Estimated by a model fitted to DFT

| crystal | symmetry | case | functional | result |
|---|---|---|---|---|
| bixbyite In2O3 | - | chlorine-nitrogen pair (Cl_i–N_O) | surrogate HSE | binding energy of the complex (EF = Ev + Eg/2, > 0 is attractive) 0.04 eV |
| diamond cubic Si | Fd-3m, #227 | nickel-germanium pair (Ni_i–Ge_Si) | ML-HSE | binding energy of the complex (neutral defects, > 0 is attractive) -0.07 eV |
| A-type La2O3 | - | fluorine-carbon pair (F_O–C_La) | ML-predicted HSE | binding energy of the complex (C_La⁺² + F_O⁺¹ → (C_La–F_O)⁺³, > 0 is attractive) 0.32 eV |
| rutile TiO2 | - | copper-tellurium pair (Cu_i–Te_O) | ML-predicted HSE | binding energy of the complex (Fermi level at the host's own trapped hole's level, > 0 is attractive) -0.7 eV |
| CuAu-I ordered InGaAs2 | P-4m2, #115 | vacancy-nitrogen pair (V_In–N_As), atomically ordered alloy | estimated HSE | binding energy of the complex (neutral defects, > 0 is attractive) 0.22 eV |
| wurtzite GaN | P6_3mc, #186 | chromium-tin pair (Cr_i–Sn_Ga) | ML-predicted HSE | binding energy of the complex (Sn_Ga⁺¹ + Cr_i⁰ + e⁻ → (Sn_Ga–Cr_i)⁰, > 0 is attractive) 0.16 eV |
| cubic diamond (C) | - | hydrogen-lithium pair (H_i–Li_C) | estimated HSE | binding energy of the complex (Li_C⁰ + H_i⁺¹ → (Li_C–H_i)⁺¹, > 0 is attractive) 3.3 eV |
| 3C-SiC | - | chlorine-beryllium pair (Cl_C–Be_Si) | estimated HSE | binding energy of the complex (neutral defects, > 0 is attractive) 5.92 eV |
| cubic GaAs | - | arsenic-fluorine pair (As_i–F_As) | surrogate HSE | binding energy of the complex (F_As⁰ + As_i⁺¹ → (F_As–As_i)⁺¹, > 0 is attractive) 2.19 eV |
| baddeleyite (ZrO2) | - | fluorine-sodium pair (F_i–Na_Zr) | estimated HSE | binding energy of the complex (n-type limit, EF = Ec, > 0 is attractive) 0.05 eV |
| alpha-quartz SiO2 | P3_221, #154 | chromium-arsenic pair (Cr_i–As_Si) | ML-estimated HSE | binding energy of the complex (neutral defects, > 0 is attractive) 2.95 eV |
| 2H-MoS2 | - | nickel-selenium pair (Ni_i–Se_S) | ML-estimated HSE | binding energy of the complex (neutral defects, > 0 is attractive) -0.04 eV |
| monoclinic InGaZnO4 | P2/m, #10 | iron-calcium pair (Fe_Ga–Ca_Ga), atomically ordered alloy | surrogate HSE | binding energy of the complex (Ca_Ga⁰ + Fe_Ga⁺¹ → (Ca_Ga–Fe_Ga)⁺¹, > 0 is attractive) 0.56 eV |
| beta-Si3N4 | P6_3/m, #176 | oxygen-zirconium pair (O_i–Zr_Si) | ML-predicted HSE | binding energy of the complex (p-type limit, EF = Ev, > 0 is attractive) 0.88 eV |
| alpha-Al2O3 | - | zirconium-selenium pair (Zr_Al–Se_O) | ML-predicted HSE | binding energy of the complex (Se_O⁰ + Zr_Al⁰ → (Se_O–Zr_Al)⁰, > 0 is attractive) 0.37 eV |
| monoclinic HfO2 | P2_1/c, #14 | tin-oxygen pair (Sn_Hf–O_Hf) | estimated HSE | binding energy of the complex (O_Hf⁺¹ + Sn_Hf⁰ → (O_Hf–Sn_Hf)⁺¹, > 0 is attractive) 0.29 eV |
| beta-Ga2O3 | C2/m | Mg on Ga's site next to Na on Ga's site | ML-HSE | binding energy of the complex (neutral defects, > 0 is attractive) 0.81 eV |
| cubic Y2O3 | Ia-3, #206 | boron-aluminum pair (B_Y–Al_Y) | surrogate HSE | binding energy of the complex (neutral defects, > 0 is attractive) 0.58 eV |
| cubic Sc2O3 | Ia-3, #206 | zirconium-iron pair (Zr_Sc–Fe_Sc) | ML-estimated HSE | binding energy of the complex (Fe_Sc⁻¹ + Zr_Sc⁺¹ → (Fe_Sc–Zr_Sc)⁰, > 0 is attractive) 0.45 eV |
| zinc-blende ZnS | F-43m | Ni on Zn's site next to a vacancy of Zn | surrogate HSE | binding energy of the complex (Ni_Zn⁰ + V_Zn⁻¹ → (Ni_Zn–V_Zn)⁻¹, > 0 is attractive) 0.42 eV |
| tetragonal SrTiO3 | - | vacancy-calcium pair (V_Ti–Ca_Sr) | estimated HSE | binding energy of the complex (Ca_Sr⁰ + V_Ti⁻⁴ → (Ca_Sr–V_Ti)⁻⁴, > 0 is attractive) -0.12 eV |
| sphalerite ZnSe | - | cobalt-chlorine pair (Co_i–Cl_Se) | surrogate HSE | binding energy of the complex (neutral defects, > 0 is attractive) 0.36 eV |
| zinc-blende AlAs | - | manganese-calcium pair (Mn_Al–Ca_Al) | ML-HSE | binding energy of the complex (Ca_Al⁻¹ + Mn_Al⁺¹ → (Ca_Al–Mn_Al)⁰, > 0 is attractive) 0.48 eV |
| 2H-WSe2 | P6_3/mmc, #194 | phosphorus-nitrogen pair (P_Se–N_Se) | ML-HSE | binding energy of the complex (neutral defects, > 0 is attractive) 0.37 eV |
| ZnTe | F-43m | Ge on Zn's site next to interstitial Na | surrogate HSE | binding energy of the complex (Ge_Zn⁺² + Na_i⁺¹ → (Ge_Zn–Na_i)⁺³, > 0 is attractive) -0.66 eV |
| wurtzite ZnO | P6_3mc, #186 | manganese-chromium pair (Mn_i–Cr_i) | ML-HSE | binding energy of the complex (Cr_i⁺¹ + Mn_i⁺² → (Cr_i–Mn_i)⁺³, > 0 is attractive) -0.28 eV |
| alpha-quartz GeO2 | P3121 | vacancy of O next to interstitial Cu | surrogate HSE | binding energy of the complex (V_O⁰ + Cu_i⁺¹ → (V_O–Cu_i)⁺¹, > 0 is attractive) 0.67 eV |
| monoclinic HfZrO4 | Pc, #7 | copper-tellurium pair (Cu_i–Te_O), atomically ordered alloy | ML-predicted HSE | binding energy of the complex (neutral defects, > 0 is attractive) 0.69 eV |
| alpha-Ge | - | cobalt-silicon pair (Co_i–Si_Ge) | surrogate HSE | binding energy of the complex (p-type limit, EF = Ev, > 0 is attractive) 0.04 eV |
| zinc-blende SiGe | F-43m, #216 | silicon-boron pair (Si_i–B_Ge), atomically ordered alloy | estimated HSE | binding energy of the complex (B_Ge⁻¹ + Si_i⁰ → (B_Ge–Si_i)⁻¹, > 0 is attractive) 0.63 eV |
| cassiterite (SnO2) | - | magnesium-potassium pair (Mg_Sn–K_Sn) | ML-HSE | binding energy of the complex (K_Sn⁻¹ + Mg_Sn⁻² → (K_Sn–Mg_Sn)⁻³, > 0 is attractive) 0.79 eV |
| wurtzite AlN | P63mc | C on N's site next to N on Al's site | surrogate HSE | binding energy of the complex (C_N⁺³ + N_Al⁺² → (C_N–N_Al)⁺⁵, > 0 is attractive) 2.16 eV |